ML estimates

[ML-r2SCAN] BaNiGa6 (space group P4/mmm): total DOS at the Fermi energy calculated with SOC = 0.308 per eV per atom
[ML-r2SCAN] Ba2ZnAu6Ge (space group R-3m): L* (CIELAB colour) = 78.8
[ML-r2SCAN] Lu5RhIr6 (space group C2/m): C33 = 269 GPa
[ML-r²SCAN+rVV10] La3InSe2 (space group I4/mmm): C44 = 15.2 GPa